# Estimates from a network trained on simulations for known or invented materials (not simulated directly)

ML-r2SCAN predicts that amorphous Si0.72Ba0.28O0.688N0.688 (remark: a learned potential made the glass) has a static dielectric constant of 10. ML-r2SCAN gives amorphous Si0.62Y0.25Al0.13O1.316N0.329 (remark: a learned potential made the glass) a static dielectric constant of 9. ML-r2SCAN gives amorphous Sb48Se22S30 (remark: a learned potential made the glass) a static dielectric constant of 26. ML-r2SCAN gives amorphous S54Hf46 oxynitride with 68% N (remark: a learned potential made the glass) a static dielectric constant of 17. ML-r2SCAN predicts that amorphous Ag87Ga13 oxide (remark: a learned potential made the glass) has a static dielectric constant of 17. ML-r2SCAN gives amorphous 52Ga2O3–30.4SiO2–8Bi2O3–9.6HfO2 (mol%) (remark: a learned potential made the glass) a static dielectric constant of 11. ML-r2SCAN predicts that amorphous Si32Se55S13 (remark: a learned potential made the glass) has a static dielectric constant of 5.5. ML-r2SCAN gives amorphous P54In46 oxide (remark: a learned potential made the glass) a static dielectric constant of 9. ML-r2SCAN predicts that amorphous Ge33Sb7Se51In9 (remark: a learned potential made the glass) has a static dielectric constant of 22. ML-r2SCAN gives amorphous Si66Al24Ca10 oxide (remark: a learned potential made the glass) a static dielectric constant of 5.4. ML-r2SCAN gives amorphous 34.5In2O3–56.1SnO2–9.4Al2O3 (mol%) (remark: a learned potential made the glass) a static dielectric constant of 15. ML-r2SCAN predicts that amorphous 88Ta2O5–12Bi2O3 (mol%) (remark: a learned potential made the glass) has a static dielectric constant of 21. ML-r2SCAN predicts that amorphous La0.46Si0.41Mg0.13O0.609N0.687 (remark: a learned potential made the glass) has a static dielectric constant of 19. ML-r2SCAN gives amorphous 48.2In2O3-30.4Ga2O3-21.4SnO2 (mol%) (remark: a learned potential made the glass) a static dielectric constant of 15. ML-r2SCAN gives amorphous Al82N15B3 at 2.387 g/cm³ (remark: a learned potential made the glass) a static dielectric constant of 16. ML-r2SCAN gives amorphous La51Hf49 oxide (remark: a learned potential made the glass) a static dielectric constant of 22.